Machine-learning estimates, not calculations

tungstenite (WS2) (P63/mmc), 1NN complex of a single Se atom replacing S with Mn at a site normally held by W | estimated HSE06 | binding energy (positive if they attract) (Fermi level at the conduction band's bottom) -0.03 eV
rutile SnO2, substitutional Si on the Sn site adjacent to a vacant Sn site | ML-HSE06 | energy gain upon Si_Sn(+1) + v_Sn(0) → Si_Sn–v_Sn(+1) 1.54 eV
hexagonal La2O3 (P-3m1), one Mo atom in place of a host La atom directly beside the Sr-on-La substitution | ML-HSE06 | pair binding energy at total charge +2 0.55 eV
4H-SiC, Al at a Si site paired with an extra, interstitial Fe atom | ML-estimated HSE06 | defect-pair binding energy for Al_Si(-1) + Fe_i(+2) → Al_Si–Fe_i(+1) 1.38 eV
bixbyite In2O3, Mn at an interstitial site in the first coordination shell of the F-on-O substitution | ML-predicted HSE06 | binding energy (positive if they attract) (F_O(+1) + Mn_i(+2) → F_O–Mn_i(+3)) -0.71 eV
Si-I, complex formed by O at an interstitial site and vanadium at an interstitial site | ML-HSE06 | binding energy (positive if they attract) (between neutral defects) 0.66 eV
diamond, nearest-neighbour configuration of In substituting for C and Li on the C sublattice | ML-predicted HSE06 | association energy for In_C(-1) + Li_C(-1) → In_C–Li_C(-2) 4.93 eV
monoclinic HfO2 (P21/c), Sn substituting for Hf and a single N atom replacing O on neighbouring sites | ML-predicted HSE06 | binding energy with the Fermi level at mid-gap 0.3 eV
alpha-Al2O3 (R-3c), empty Al lattice site immediately neighbouring an interstitial Na atom | ML-predicted HSE06 | neutral-state association energy 8.74 eV
zinc-blende ZnS, Nb_Zn-Si_Zn complex | estimated HSE06 | binding energy evaluated at the conduction band's bottom 0.13 eV
bixbyite Y2O3, Zn substituting for Y adjacent to a single In atom replacing Y | ML-estimated HSE06 | neutral-state association energy 0.28 eV
monoclinic ZrO2 (P21/c), Al_Zr-Li_i complex | ML-predicted HSE06 | binding energy (positive if they attract) (Fermi level at mid-gap) 1 eV
sinoite (Si2N2O), one Cu atom in an interstitial position in the first coordination shell of the Cl-on-O substitution | surrogate HSE06 | binding energy (positive if they attract) (Cl_O(-1) + Cu_i(+1) → Cl_O–Cu_i(0)) 1.74 eV
zinc-blende SiGe (F-43m), Ni atom at an interstitial site beside an Au_Si substitution, an ordered alloy | ML-estimated HSE06 | binding energy of the 0 complex 0.59 eV
2H-MoS2 (P63/mmc), complex of a Be_Mo substitution and substitutional Ta on the Mo sublattice | estimated HSE06 | defect-pair binding energy for Be_Mo(-2) + Ta_Mo(-1) → Be_Mo–Ta_Mo(-3) -0.85 eV
wurtzite zinc monoxide (#186), S replacing O complexed with vanadium at an interstitial site | ML-predicted HSE06 | binding energy (positive if they attract) (S_O(0) + vanadium_i(+2) → S_O–vanadium_i(+2)) 0.08 eV
wurtzite AlN, indium atom occupying an aluminum site paired with an aluminum vacancy | estimated HSE06 | binding energy for all-neutral constituents 0.09 eV
zinc-blende InP (F-43m), one O atom in an interstitial position in the first coordination shell of the Li_i defect | surrogate HSE06 | complex binding energy with E_F at mid-gap 0.28 eV
crystalline InGaZnO4, with Ga and Zn ordered in rows, substitutional S on the O sublattice paired with a H atom at an interstitial site | estimated HSE06 | binding energy of the neutral pair 0.15 eV
rutile (TiO2), V_Ti-V_Ti complex | ML-HSE06 | binding energy for all-neutral constituents 0.62 eV
Hf0.5Zr0.5O2 in hafnia's polar orthorhombic form, with Hf and Zr in alternate (001) planes, tantalum atom occupying a hafnium site next to tungsten at a hafnium site | surrogate HSE06 | Fermi-level-dependent binding energy at mid-gap 0.02 eV
sphalerite ZnSe, Co interstitial as a nearest neighbour of Li occupying one Zn site | ML-predicted HSE06 | binding energy (positive if they attract) (Li_Zn(-1) + Co_i(+1) → Li_Zn–Co_i(0)) 0.66 eV
rutile GeO2 (P42/mnm), Ta_Ge-Mn_i pair | ML-HSE06 | energy released by the reaction Ta_Ge(+1) + Mn_i(+4) → Ta_Ge–Mn_i(+5) -1.3 eV
In0.5Ga0.5As, with In and Ga in alternate (001) planes (the real alloy is mostly random), Nb_In substitutional defect in the first coordination shell of one B atom in place of a host In atom | ML-HSE06 | E_B (neutral) 0.04 eV
h-BN (P63/mmc), Mn_i interstitial beside La substituting for B | ML-estimated HSE06 | binding energy (positive if they attract) (Fermi level at mid-gap) 1.35 eV
monoclinic Ga2O3, Na_i defect and a single C atom replacing O side by side | ML-HSE06 | binding energy (positive if they attract) (C_O(+2) + Na_i(+1) → C_O–Na_i(+3)) -0.57 eV
3C-GaP, Mo_Ga-Ga_i pair | surrogate HSE06 | binding energy of the neutral pair 1.95 eV
β-Si3N4 (P63/m), Sc at a site normally held by Si next to the Mn_i defect | ML-predicted HSE06 | binding energy with pair and constituents neutral 3.67 eV
Cu2O (Pn-3m), Fe interstitial beside substitutional Ca on the Cu sublattice | surrogate HSE06 | binding energy with pair and constituents neutral 0.82 eV
zinc-blende ZnTe, Al_Zn-Al_Zn complex | ML-HSE06 | binding energy (positive if they attract) (between neutral defects) -0.25 eV
α-quartz SiO2 (P3221), complex of Ga on the Si sublattice and substitutional Nb on the Si site at nearest-neighbour separation | ML-estimated HSE06 | pair binding energy (Ga_Si(-1) + Nb_Si(0) → Ga_Si–Nb_Si(-1)) 0.11 eV
tetragonal SrTiO3 (I4/mcm), V_Sr defect and one Zr atom in place of a host Sr atom on neighbouring sites | ML-HSE06 | binding energy for E_F pinned at the conduction band's bottom 0.05 eV